Calculated results with some random noise added

- zinc blende BN (F-43m, No. 216), interstitial Ta (Ta_i) diffusion, +2 charge state, unpaired electrons: 1: approximate DFT (r2SCAN) migration energy (Em) for three-dimensional transport 2.43 eV
- rhombohedral AlLaO3 (R-3c, No. 167), interstitial Ge (Ge_i) diffusion, neutral: approximate DFT (r2SCAN) (remark: r2SCAN's barrier changed by -0.39 eV from the smaller supercell to the larger, so it may not be converged in the cell's size) migration energy (Em) for three-dimensional transport 1.9 eV
- zinc blende ZnS (F-43m, No. 216), diffusion of Zn-site Mg via Zn vacancies, -2 charge state: approximate DFT (r2SCAN) migration energy (Em) for three-dimensional transport 1.09 eV
- rutile GeO2 (P42/mnm, No. 136), interstitial C (C_i) diffusion, +2 charge state: approximate DFT (r2SCAN) migration energy (Em) for three-dimensional transport 2.94 eV
- bixbyite Sc2O3 (Ia-3, No. 206), interstitial N (N_i) diffusion, +3 charge state: approximate DFT (r2SCAN) migration energy (Em) for three-dimensional transport 1.08 eV
- zircon-type ZrSiO4 (I41/amd, No. 141), interstitial Sn (Sn_i) diffusion, neutral: approximate hybrid DFT (HSE06) migration energy (Em) parallel to [0 0 1] 0.71 eV
- zinc blende InP (F-43m, No. 216), interstitial Sn (Sn_i) diffusion, neutral: approximate hybrid DFT (HSE06) migration energy (Em) for three-dimensional transport 0.4 eV
- wurtzite GaN (P63mc, No. 186), diffusion of Ga-site B via Ga vacancies, -3 charge state: approximate DFT (r2SCAN) migration energy (Em) for three-dimensional transport 2.06 eV
- corundum Al2O3 (R-3c, No. 167), interstitial Ni (Ni_i) diffusion, +2 charge state, unpaired electrons: 2: approximate hybrid DFT (HSE06) (remark: By the program's test, r2SCAN's top is a crossing of two electronic states, and not a smooth saddle) migration energy (Em) for three-dimensional transport 3.16 eV
- rock salt MgO (Fm-3m, No. 225), interstitial Cr (Cr_i) diffusion, +1 charge state, unpaired electrons: 5: approximate DFT (r2SCAN) migration energy (Em) for three-dimensional transport 0.4 eV
- orthorhombic YF3 (Pnma, No. 62), interstitial Ge (Ge_i) diffusion, neutral: approximate hybrid DFT (HSE06) migration energy (Em) parallel to [0 1 0] 0.3 eV
- bulk 2H-MoS2 (P63/mmc, No. 194), interstitial Br (Br_i) diffusion, -1 charge state: approximate hybrid DFT (HSE06) (remark: r2SCAN's barrier changed by -0.31 eV from the smaller supercell to the larger, so it may not be converged in the cell's size) migration energy for two-dimensional diffusion in the (0 0 1) plane 1.39 eV
- LiTaO3 (R3c), C migration by the vacancy mechanism, rhombohedral, on O's site, paired with a vacancy of O, charge 0: approximate hybrid DFT (HSE06) (remark: The lowest form's or the saddle's largest moves, in the smaller cell and then in HSE06, add up to over 0.8 Å, so HSE06's value is less sure) migration energy for two-dimensional diffusion in the (0 0 1) plane 1.84 eV
- β-Ga2O3 (C2/m, No. 12), interstitial Si (Si_i) diffusion, +4 charge state: approximate DFT (r2SCAN) (remark: In r2SCAN a form with the displaced host atom further from the guest, or the host further rearranged, lies up to 0.2 eV below the lowest compact form) migration energy (Em) parallel to [0 0 1] 1.24 eV
- zinc blende GaP (F-43m, No. 216), diffusion of Ga-site La via Ga vacancies, -3 charge state: approximate DFT (r2SCAN) (remark: The r2SCAN search in 216 sites also met a path whose top is at only about 2.2 eV) migration energy (Em) for three-dimensional transport 2.93 eV
- CdTe (F-43m), Hf migration by the interstitial mechanism, zinc-blende, charge +4: approximate hybrid DFT (HSE06) migration energy (Em) for three-dimensional transport 1.68 eV
- BAs (F-43m), Mo migration by the interstitial mechanism, zinc-blende, charge 0: approximate DFT (r2SCAN) (remark: In r2SCAN the search met a form with two or more host atoms on other elements' sites, 2.7 eV under the path's top) migration energy (Em) for three-dimensional transport 3.56 eV
- Cu2O (Pn-3m), Ni migration by the interstitial mechanism, cuprite, charge +1, unpaired electrons: 1: approximate hybrid DFT (HSE06) migration energy (Em) for three-dimensional transport 0.26 eV
- SnO2 (P42/mnm), Ti migration by the interstitial mechanism, rutile, charge +3, unpaired electrons: 1: approximate DFT (r2SCAN) (remark: At the lowest form or the saddle a carrier is only weakly bound, and spreads over much of the supercell) migration energy (Em) parallel to [0 0 1] 0.79 eV
- Ir (Fm-3m), Si migration by the vacancy mechanism, fcc, on Ir's site, paired with a vacancy of Ir: approximate DFT (r2SCAN) migration energy (Em) for three-dimensional transport 1.46 eV
- wurtzite ZnO (P63mc, No. 186), interstitial S (S_i) diffusion, neutral: approximate DFT (r2SCAN) migration energy (Em) for three-dimensional transport 0.83 eV
- orthorhombic Si2N2O (Cmc21, No. 36), interstitial Pd (Pd_i) diffusion, +1 charge state, unpaired electrons: 1: approximate DFT (r2SCAN) migration energy (Em) parallel to [0 0 1] 0 eV
- zinc blende AlAs (F-43m, No. 216), interstitial vanadium diffusion, +2 charge state, unpaired electrons: 3: approximate DFT (r2SCAN) migration energy (Em) for three-dimensional transport 1.77 eV
- ordered zinc blende In0.5Ga0.5As (P-4m2, No. 115), interstitial He (He_i) diffusion, neutral: approximate DFT (r2SCAN) migration energy for two-dimensional diffusion in the (0 0 1) plane 0.73 eV